Estimates, from a fitted model

compound | ML-estimated energy gap [eV]
Cd$_{3}$As$_{0.89}$P$_{1.11}$ [P4$_{2}$/nmc] | 0.25
Al$_{4}$PbS$_{7}$ | 3.23
La$_{2}$F$_{5}$ | 3.00
Cs$_{0.67}$K$_{0.33}$InSe$_{2}$ | 2.55
S0.8O0.2 | 2.68
CuGa$_{0.83}$In$_{0.17}$Te$_{2}$ | 1.24
LiGeAsS4 | 2.44
S$_{17}$Sb$_{13}$Se$_{3}$ | 1.48
ZnFe(SeCN)$_{4}$ | 2.99
CdInSb$_{0.9}$As$_{0.1}$Se | 0.61
Cu$_{3}$Sb$_{0.8}$Sn$_{0.2}$S$_{4}$ | 0.91
CuBe$_{2}$GaSe$_{4}$ | 2.72
Lu$_{2}$Cr$_{2}$In$_{2}$O$_{9}$ | 2.83
Al$_{0.07}$Ga$_{0.93}$Sb | 0.81
MnSbC$_{6}$Se$_{2}$Cl$_{7}$ | 2.63
CsSm2Ag3Se5 | 1.72